Calculated results with some random noise added

SiGe, ordered as zinc blende (the real alloy is random), Ga_Si-H_i pair; approximate HSE06; binding energy (positive if they attract) (Ga_Si(-1) + H_i(+1) → Ga_Si–H_i(0)): 0.72 eV
monoclinic Ga2O3, Ge_Ga-V_Ga complex; approximate HSE06 (remark: the host may rearrange around Ge_Ga–v_Ga(+1)); transition level above valence band (+1/0): 0.89 eV
zinc-blende GaP, Mg occupying one Ga site and the Mg-on-Ga substitution on neighbouring sites; approximate HSE06; binding energy when E_F lies at the conduction band's bottom: 0.05 eV
germanium, P on the Ge site paired with P at a Ge site; approximate HSE06; pair binding energy for a Fermi level at mid-gap: -0.47 eV
alpha-Al2O3 (R-3c), Ga substituting for Al and a single Cu interstitial side by side; approximate HSE06; binding energy (positive if they attract) (Ga_Al(0) + Cu_i(+2) → Ga_Al–Cu_i(+2)): 0.26 eV
rock-salt MgO, titanium atom occupying a magnesium site beside gallium substituting for magnesium; approximate HSE06; binding energy (positive if they attract) (Ga_Mg(+1) + Ti_Mg(+2) → Ga_Mg–Ti_Mg(+3)): -0.78 eV
GaN, diffusing W interstitials [+3], wurtzite, unpaired electrons: 1; approximate HSE06; migration barrier (within the (0 0 1) plane): 2.42 eV
silicon, 1NN complex of In at a site normally held by Si with an extra Fe atom between lattice sites; approximate HSE06; complex binding energy for total charge 0: 0.67 eV
zinc-blende InP, nearest-neighbor pair of magnesium substituting for indium and substitutional beryllium on the indium sublattice; approximate HSE06; stabilization energy of the pair in Be_In(-1) + Mg_In(-1) → Be_In–Mg_In(-2): -0.07 eV
GeO2 (P3121), interstitial iron diffusion, α-quartz, charge +2, unpaired electrons: 4; approximate r2SCAN; migration barrier (along [0 0 1]): 0.3 eV
4H-SiC, B_Si substitutional defect adjacent to one Ge atom in place of a host Si atom; approximate HSE06; association energy for B_Si(-1) + Ge_Si(0) → B_Si–Ge_Si(-1): 0.22 eV
bulk hexagonal BN, vacant N site beside an Al atom occupying a B site; approximate HSE06; binding energy when E_F lies at the valence band's top: 2.43 eV